At the ML-HSE06 with spin–orbit coupling level, the interface of Zn0.125Cd0.875S with Cd0.5625Mg0.4375S, (110) orientation, at the in-plane lattice constant of CdS0.5Se0.5 (remark: this method failed a lab check) shows an Ev(Zn0.125Cd0.875S) - Ev(Cd0.5625Mg0.4375S) of 0.3 eV.
At the ML-HSE06 with spin–orbit coupling level, In0.75Al0.25As0.8125P0.1875/In0.8125Al0.1875As on InP(001) (remark: this method failed a lab check) shows an Ev(In0.75Al0.25As0.8125P0.1875) - Ev(In0.8125Al0.1875As) of -0.1 eV.
At the ML-HSE06 with spin–orbit coupling level, the interface of Si0.84375Ge0.15625 with Si0.5625Ge0.4375, (001) orientation, at the in-plane lattice constant of Ge (remark: this method failed a lab check) shows an Ev(Si0.84375Ge0.15625) - Ev(Si0.5625Ge0.4375) of -0.1 eV.
According to ML-HSE06 with spin–orbit coupling, In0.125Ga0.875As/In0.25Ga0.75P on In0.0625Ga0.9375As(001) (remark: this method failed a lab check) has an Ev(In0.125Ga0.875As) - Ev(In0.25Ga0.75P) of 0.4 eV.